Machine-learning estimates, not calculations

polar orthorhombic HfO2, P_Hf-Ti_Hf complex / ML-HSE06 (remark: shallow levels aren't counted) / position of the -2/-4 level above the VBM 5.2 eV
4H-SiC, Au_Si-V_C complex / ML-HSE06 (remark: shallow levels aren't counted) / transition level above valence band (-1/-2) 2.7 eV
Hf0.5Zr0.5O2 in hafnia's polar orthorhombic form, with Hf and Zr in alternate (001) planes, 1NN complex of a single O atom replacing Hf with one Ga atom in place of a host Zr atom / estimated HSE06 (remark: shallow levels aren't counted) / -3/-5 thermodynamic level (from VBM) 4.35 eV
wurtzite GaN, single Y atom replacing Ga immediately neighbouring the P-on-Ga substitution / ML-predicted HSE06 (remark: shallow levels aren't counted) / thermodynamic +2/0 level above the valence band 2.89 eV